Ba3 Mg1 Se4 (Cmmm, no. 65) by ML-r²SCAN+rVV10 → vibrational free energy (100 K) 11.2 meV/atom
tellurium monoiodide (P1̄, no. 2) by ML-r²SCAN+rVV10 → vibrational free energy (100 K) 2.0 meV/atom